Machine-learning estimates, not calculations

Task: estimate the ML-r2SCAN result for diffusing As interstitials in the +2 charge state in 3C-SiC.
Answer: long-range migration barrier 2.74 eV

Task: estimate the ML-estimated HSE06 result for a complex of P on the Hf sublattice and substitutional N on the O site at nearest-neighbour separation in monoclinic HfO2 [P21/c].
Answer: binding energy (attraction positive) for N_O(+4) + P_Hf(+1) → N_O–P_Hf(+5) 1.05 eV

Q: What does ML-predicted HSE06 give for the nearest-neighbour configuration of O at a site normally held by Si and N occupying one Si site in diamond cubic Si?
A: The pair binding energy (N_Si(0) + O_Si(+1) → N_Si–O_Si(+1)) is 3 eV.

Q: What does ML-estimated HSE06 give for La on Al's site next to Li on Al's site in α-Al2O3 (remark: shallow levels aren't counted)?
A: The 0/-1 level, VBM-referenced is 1.71 eV.

Q: What does ML-estimated HSE06 give for a complex of a Zr vacancy and a F interstitial in monoclinic ZrO2?
A: The binding energy (positive if they attract) (v_Zr(0) + F_i(-1) → v_Zr–F_i(-1)) is 1.72 eV.